Surrogate-model predictions

surrogate r2SCAN+rVV10 gives the Pm-3m ZrRu(100)/Cmcm SrSn(111) interface a work of separation of 3.12 J/m².
surrogate r2SCAN+rVV10 predicts that the Fddd TiSi2(010)/P63/mmc Er(0001) interface has a work of separation of 3.07 J/m².